ML estimates (not first-principles results).

[an ML model of a dielectric-dependent hybrid + spin-orbit coupling] CaHfO3/BaxSr1−xGeO3 (x = 0.5) heterostructure, (001) orientation, at the in-plane lattice constant of SrTiO3 (remark: this method failed a lab check): valence band step from Ba0.5Sr0.5GeO3 to CaHfO3 = -0.46 eV
[ML-DFT-r2SCAN] a-Ti-Zr-P-O (cation ratio Ti:Zr:P = 47:32:21) (remark: a learned potential made the glass): static relative permittivity = 18.5
[ML-r2SCAN+rVV10] Be3Hg3S4Se2 in P-4m2: modulus of elasticity in shear = 27.9 GPa
[ML-r2SCAN+rVV10] TiN (001)/InTaO4 (010) (wolframite type) interface (remark: this method failed a lab check): separation work = 1.58 J/m²
[ML-DD-RSH-CAM] K3Ag3Sb2 in R-3m, interstitial Sb (remark: further charges may be stable): donor level (+/0) above Ev = 0.50 eV
[ML-r2SCAN with HSE06 band edges] SSe3Zn4 in Pmm2, V_S center (remark: further charges may be stable): donor level (+/0) above Ev = 1.20 eV
[ML-DFT-r2SCAN] Al2Mg3N4 (1 0 0) surface in C2/c, from the bulk band edges: IP = 3.69 eV
[ML-RPBE] O4ThV (0 1 0) surface in Cmmm: E_ads(H) from RPBE = 0.17 eV